These calculated values have been blurred a little, so none is exact

Calculations on W on Hf's site next to a vacancy of O in monoclinic HfO2 (P21/c) with approximate HSE yield a (0/+1) CTL below the CBM of 2.59 eV.